# Values estimated by a neural network for real and hypothetical materials

We ran ML-r2SCAN on Sr$_3$Si$_4$Ni$_{16}$Ag (P1) and found that its ν is 0.306.